compound; space group; method; Debye velocity [km/s]
Sr4CuMg3; Imm2, #44; ML-DFT (r2SCAN); 2.01
Hf3Ti3GaSb2; P-62m, #189; ML-DFT (r2SCAN); 3.02
TiErBr; P4/nmm, #129; ML-DFT (r2SCAN); 2.19
C8H10Ag2N6O4S; C2/c, #15; ML-r2SCAN+rVV10; 2.06
Sc5GaRh4; P4/mmm, #123; ML-DFT (r2SCAN); 3.15
Y2ScP3; P-3m1; ML-DFT (r2SCAN); 4.45
CsIn2As2; P63/mmc; ML-r2SCAN+rVV10; 2.16
Ba3Li2Sb4; C2/m, #12; ML-r2SCAN+rVV10; 2.23
Sr3CrGa3Ge2; P-62m, #189; ML-DFT (r2SCAN); 2.80
LaMg; Pmma, #51; ML-DFT (r2SCAN); 2.28
HfIn; P4/nmm, #129; ML-DFT (r2SCAN); 2.29
Mn3InSnSe2; R-3m, #166; ML-DFT (r2SCAN); 2.32
C34H26; P-1, #2; ML-DFT (r2SCAN); 2.11
Nb2Ag3MoPt12; P2/m; ML-DFT (r2SCAN); 2.44
Lu2Ni2Ca; Immm, #71; ML-DFT (r2SCAN); 1.98
SrPd4As2; P42/mnm, #136; ML-DFT (r2SCAN); 2.41
Ra3SbN; P63/mmc, #194; ML-r2SCAN+rVV10; 1.55
Yb2MnH6; Fm-3m, #225; ML-DFT (r2SCAN); 2.75
Ca2La5Y; I4/mmm; ML-DFT (r2SCAN); 1.90
Ba4ZnAl3; Imm2, #44; ML-DFT (r2SCAN); 1.81
Cs3V5O14; P31m, #157; ML-DFT (r2SCAN); 2.48
Ba8Mg16Sc3PdPt4; Amm2, #38; ML-DFT (r2SCAN); 2.00
Nb15AlCu2SnTe28; I-42m, #121; ML-r2SCAN+rVV10; 2.30
Pb3ThPtWO9; C2/m, #12; ML-DFT (r2SCAN); 2.10